Surrogate-model predictions

According to surrogate r2SCAN+rVV10, Pnnm CuSe2(010) on P-3m1 Ti2O(10-10) has a work of separation of 4.7 J/m².